ML-r2SCAN+rVV10 gives triclinic Te3BiP (P-1, #2) a bulk modulus B of 20.8 GPa.

ML-r2SCAN meta-GGA gives HfMn on an a-ZrO2 substrate, with 2 interfacial O atoms per nm² (remark: a learned potential made the glass) an unrelaxed W_sep of 4.13 J m⁻².